Properties predicted by machine learning for known or invented materials:

Ni(100)/single-layer MoSSe (Se side down)
functional: ML-r2SCAN+rVV10 with HSE06 band edges
remark: this method failed a lab check
electron Schottky barrier: 0.94 eV

monolayer WSSe (S side down) on HfSiS
functional: ML-r2SCAN+rVV10 with HSE06 band edges
remark: this method failed a lab check
electron Schottky barrier: 0.79 eV

Mo(110)/single-layer SnS2
functional: ML-r2SCAN+rVV10 with HSE06 band edges
remark: this method failed a lab check
electron Schottky barrier: 0.98 eV

monolayer MoS2 on Cu3Au(111)
functional: ML-r2SCAN+rVV10 with HSE06 band edges
remark: this method failed a lab check
electron Schottky barrier: 0.50 eV

Ru(10-11)/single-layer phosphorene
functional: ML-r2SCAN+rVV10 with HSE06 band edges
remark: this method failed a lab check
electron Schottky barrier: 0.55 eV

Sb(01-12)/single-layer ZrS3
functional: ML-r2SCAN+rVV10 with HSE06 band edges
remark: this method failed a lab check
electron Schottky barrier: 0.12 eV

CoSi2(110)/single-layer SnS
functional: ML-r2SCAN+rVV10 with HSE06 band edges
remark: this method failed a lab check
electron Schottky barrier: 1.10 eV

monolayer MoSi2N4 on TiN(110)
functional: ML-r2SCAN+rVV10 with HSE06 band edges
remark: this method failed a lab check
electron Schottky barrier: -0.09 eV

TiN(100)/single-layer HfSe2
functional: ML-r2SCAN+rVV10 with HSE06 band edges
remark: this method failed a lab check
electron Schottky barrier: 0.14 eV

Ta2Se/single-layer MoS2
functional: ML-r2SCAN+rVV10 with HSE06 band edges
remark: this method failed a lab check
electron Schottky barrier: 0.15 eV

PtTe/single-layer Sb2Te3
functional: ML-r2SCAN+rVV10 with HSE06 band edges
remark: this method failed a lab check
electron Schottky barrier: 0.24 eV

Pb(110)/single-layer Sb2Te3
functional: ML-r2SCAN+rVV10 with HSE06 band edges
remark: this method failed a lab check
electron Schottky barrier: -0.25 eV

CoSi2(110)/single-layer PtS2
functional: ML-r2SCAN+rVV10 with HSE06 band edges
remark: this method failed a lab check
electron Schottky barrier: 1.10 eV

Ta2Se/single-layer HfS2
functional: ML-r2SCAN+rVV10 with HSE06 band edges
remark: this method failed a lab check
electron Schottky barrier: 0.23 eV

Cu3Au(111)/single-layer MoTe2
functional: ML-r2SCAN+rVV10 with HSE06 band edges
remark: this method failed a lab check
electron Schottky barrier: 0.54 eV

Ru(11-20)/single-layer WS2
functional: ML-r2SCAN+rVV10 with HSE06 band edges
remark: this method failed a lab check
electron Schottky barrier: 0.93 eV

Os(10-10)/single-layer GaSe
functional: ML-r2SCAN+rVV10 with HSE06 band edges
remark: this method failed a lab check
electron Schottky barrier: 0.99 eV

TiSe2/single-layer antimonene
functional: ML-r2SCAN+rVV10 with HSE06 band edges
remark: this method failed a lab check
electron Schottky barrier: 1.59 eV

monolayer GeSe on Cu3Au(111)
functional: ML-r2SCAN+rVV10 with HSE06 band edges
remark: this method failed a lab check
electron Schottky barrier: 1.00 eV

monolayer MoTe2 on Pt3Sn(111)
functional: ML-r2SCAN+rVV10 with HSE06 band edges
remark: this method failed a lab check
electron Schottky barrier: 0.67 eV

Mo(111)/single-layer h-BN
functional: ML-r2SCAN+rVV10 with HSE06 band edges
remark: this method failed a lab check
electron Schottky barrier: 1.89 eV

TiC(100)/single-layer WSSe (S side down)
functional: ML-r2SCAN+rVV10 with HSE06 band edges
remark: this method failed a lab check
electron Schottky barrier: 0.58 eV

TaS2/single-layer GeS
functional: ML-r2SCAN+rVV10 with HSE06 band edges
remark: this method failed a lab check
electron Schottky barrier: 2.23 eV

Ta2Se/single-layer Bi2Se3
functional: ML-r2SCAN+rVV10 with HSE06 band edges
remark: this method failed a lab check
electron Schottky barrier: -0.78 eV